Machine-learning estimates, not calculations

ML-DFT-HSE06 predicts that the Li-Al pair (Li$_{Mo}$–Al$_{Mo}$) in 2H-molybdenum(IV) sulfide (No. 194) has an E$_{bind}$ for neutral defects (positive = bound) of 1.05 eV. estimated DFT-HSE06 predicts that the Zn-As pair (Zn$_{Si}$–As$_{Si}$) in α-quartz silicon dioxide has an E$_{bind}$ for As$_{Si}$[+] + Zn$_{Si}$[0] → (As$_{Si}$–Zn$_{Si}$)[+] (positive = bound) of 0.67 eV. surrogate DFT-HSE06 predicts that the Sc-N pair (Sc$_{B}$–N$_{As}$) in cubic boron arsenide (No. 216) has an E$_{bind}$ for N$_{As}$[-] + Sc$_{B}$[0] → (N$_{As}$–Sc$_{B}$)[-] (positive = bound) of 1.3 eV. ML-DFT-HSE06 gives As on O's site next to Nb on Ga's site in beta-Ga2O3 (C2/m) an E$_{bind}$ for As$_{O}$[3+] + Nb$_{Ga}$[2+] → (As$_{O}$–Nb$_{Ga}$)[5+] (positive = bound) of -1.43 eV. ML-DFT-HSE06 predicts that Ag on C's site next to Be on Si's site in 4H-SiC (P63mc) has an E$_{bind}$ for Fermi energy at the valence band edge (positive = bound) of 3.41 eV. surrogate DFT-HSE06 gives the Sr-Sn pair (Sr$_{In}$–Sn$_{Zn}$) in monoclinic IGZO (No. 10) (atomically ordered alloy) an E$_{bind}$ for neutral defects (positive = bound) of 3.15 eV. ML-estimated DFT-HSE06 predicts that the Si-In pair (Si$_{B}$–In$_{B}$) in c-boron nitride has an E$_{bind}$ for In$_{B}$[0] + Si$_{B}$[-] → (In$_{B}$–Si$_{B}$)[-] (positive = bound) of 0.77 eV. ML-predicted DFT-HSE06 gives the Si-B pair (Si$_{Ga}$–B$_{In}$) in CuAu-type InGaAs$_2$ (atomically ordered alloy) an E$_{bind}$ for B$_{In}$[0] + Si$_{Ga}$[+] → (B$_{In}$–Si$_{Ga}$)[+] (positive = bound) of -0.07 eV. ML-estimated DFT-HSE06 predicts that the C-Ba pair (C$_{i}$–Ba$_{Si}$) in sinoite (disilicon dinitride oxide) has an E$_{bind}$ for neutral defects (positive = bound) of 3.22 eV. ML-DFT-HSE06 gives the Nb-Bi pair (Nb$_{Ge}$–Bi$_{Si}$) in zinc-blende SiGe (No. 216) (atomically ordered alloy) an E$_{bind}$ for Bi$_{Si}$[+] + Nb$_{Ge}$[-] → (Bi$_{Si}$–Nb$_{Ge}$)[0] (positive = bound) of 1 eV. estimated DFT-HSE06 gives the Sc-N pair (Sc$_{In}$–N$_{O}$) in bixbyite indium sesquioxide an E$_{bind}$ for neutral defects (positive = bound) of -0.06 eV. estimated DFT-HSE06 gives the O-Cd pair (O$_{i}$–Cd$_{Ge}$) in hexagonal germanium oxide an E$_{bind}$ for Cd$_{Ge}$[2-] + O$_{i}$[0] → (Cd$_{Ge}$–O$_{i}$)[2-] (positive = bound) of 0.29 eV. ML-estimated DFT-HSE06 gives the Na-C pair (Na$_{i}$–C$_{O}$) in monoclinic hafnium dioxide (No. 14) an E$_{bind}$ for neutral defects (positive = bound) of 3.25 eV. ML-DFT-HSE06 gives Na on Hf's site next to interstitial Co in HfZrO4 (Pc) (an ordered alloy) an E$_{bind}$ for Na$_{Hf}$[3-] + Co$_{i}$[3+] → (Na$_{Hf}$–Co$_{i}$)[0] (positive = bound) of 2.56 eV. ML-DFT-HSE06 gives B on C's site next to interstitial O in C (Fd-3m) an E$_{bind}$ for B$_{C}$[-] + O$_{i}$[2-] → (B$_{C}$–O$_{i}$)[3-] (positive = bound) of -1.49 eV. ML-estimated DFT-HSE06 gives the vacancy-Se pair (V$_{Ga}$–Se$_{As}$) in zinc-blende gallium(III) arsenide an E$_{bind}$ for Fermi energy at mid-gap (positive = bound) of 1.39 eV.